Within ML-HSE06, rhombohedral ULi6S6 (space group R-3m) is found to have a predicted direct band gap with SOC of 1.98 eV.

Within ML-r²SCAN, hexagonal Ti2Si (space group P-62m) is found to have a TD of 600 K.

Pb3ZrTi2O9 (space group Pmm2) was studied in ML-r²SCAN, where its SOC-corrected formation energy equals -2.53 eV atom⁻¹.

Within ML-HSE06, triclinic B28H16N4O2S2 (space group P-1) is found to have a predicted band gap including spin-orbit coupling of 3.71 eV.

Within ML-r²SCAN, rhombohedral Ni2Sr2N (space group R-3m) is found to have a localized surface plasmon resonance quality factor −ε1/ε2 at 633 nm of 0.14.

rhombohedral Au20Pd10Ga3In2 (space group R3m) was studied in ML-r²SCAN, where its hyperbolic window width equals 0.000 eV.

Within ML-r2SCAN+rVV10 shifted to the HSE06 gap, RbSbHCl4F7 (space group P21) is found to have a n at 589 nm of 1.57.

Within ML-r2SCAN+rVV10, KNaLiP7 (space group Fmm2) is found to have a predicted aV (lowest direct gap) of 1.03 eV.

Antisite Se on the Zn sublattice (SeZn) in monoclinic Zn2CaSe3 (space group Cc) (at the defect's most favorable μ limit) was studied in ML-r2SCAN with HSE06 band edges (remark: further charges may be stable), where its defect formation energy of the -1 charge state for EF at the valence band edge equals 3.11 eV.

Within ML-r2SCAN+rVV10, cubic PuNaRb2Br6 (space group Fm-3m) is found to have a cohesive energy of the solid of 3.43 eV atom⁻¹.

Within ML-r²SCAN, orthorhombic InSc2Ge2 (space group Cmmm) is found to have a hyperbolic window width of 0.000 eV.

Within ML-r2SCAN shifted to the HSE06 gap, hexagonal Ti3Cd3CuF20 (space group P6_3/m) is found to have an absorption coefficient at 589 nm from direct transitions of 0.0 per μm.

Within ML-r²SCAN, tetragonal PdZnMn (space group P4/nmm) is found to have a resistivity–mean free path product (ρλ) of 14.2 ×10⁻¹⁶ Ω m².

Hf2PdAu3 (space group P4mm) was studied in ML-r²SCAN, where its 12 component of the elastic stiffness tensor in Voigt notation equals 170 GPa.

Within ML-r2SCAN+U+rVV10, (NH4)2CrO(P2O7) (space group P4bm) is found to have a pressure derivative of the band gap of 17 meV/GPa.

Within ML-r2SCAN+U, monoclinic MnMgLa2O6 (space group C2/m) is found to have a mass per unit volume of 6.43 g/cm³.